Output of a DFT surrogate for known or invented materials (not simulated directly):

With ML-HSE06 hybrid DFT, we obtain for BaTi(TeO3)Cl2 in Pnma an estimated band gap of 3.6 eV.

Calculations on La$_{7}$Zn$_{9}$GeRh$_{14}$N$_{2}$O$_{7}$ in #186 with ML-HSE06 hybrid DFT yield an estimated band gap of 0.0 eV.

Calculations on Sr$_{4}$Ca$_{2}$Pb$_{2}$Mg$_{3}$NiW$_{4}$O$_{24}$ in #2 with ML-r2SCAN meta-GGA yield a bulk modulus of 142 GPa.

With ML-r2SCAN meta-GGA, we obtain for Be$_{2}$SnSe$_{4}$ in #62 a static dielectric constant of 10.